Estimates from a network trained on simulations for known or invented materials.

ML-r²SCAN+U predicts that triclinic Ni2Ti3Mo(PO4)6 (space group P1) has a d(log moment)/d(log volume) of 0.07.
ML-r²SCAN+rVV10 gives SrCaGe(100) on top of Ba2ZnAs2(010) a shortest interatomic distance across the interface of 3.02 Å.
ML-DFT (r2SCAN) gives orthorhombic FrCuZrS3 (space group Cmcm) a hole-polaron binding energy E_b of 67 meV.
ML-r²SCAN+U gives CoCuV4O12 (space group P1) a d(log moment)/d(log volume) of -0.03.
ML-r²SCAN+rVV10 with HSE06 band edges gives P63mc MoN(10-10) on P63/mmc LiNbO2(0001) (remark: this method failed a lab check) a Φ_Bp of 0.38 eV.
ML-DFT (r2SCAN) gives orthorhombic W6CuCo5 (space group Cmmm) an interband part of Im ε(ω) at a photon energy of 2 eV of 29.5.
ML-r²SCAN+rVV10 predicts that Pt2IrTe6 (space group P-31m) has a ρ_0λ product of 28.7 ×10⁻¹⁶ Ω m².
ML-DFT (r2SCAN) gives Y4RhSe2S (space group P2/m) a width of the energy range where the principal components of Re ε differ in sign of 0.000 eV.
ML-DFT (r2SCAN) gives tetragonal Pt2CuAl (space group P4/mmm) a free-carrier plasma energy without interband screening of 4.73 eV.
ML-r²SCAN+rVV10 gives monoclinic BiB3Te6 (space group Cm) a K of 23 GPa.
ML-r²SCAN+rVV10 shifted to the HSE06 gap gives triclinic C8H7GeIN3 (space group P-1) a lowest photon energy with direct absorption coefficient α_dir ≥ 1 μm⁻¹ of 2.13 eV.
ML-DFT (r2SCAN) gives CaYb2V6Cu4O18 (space group Fmmm) a lowest plasma frequency ω_p of 0.35 eV.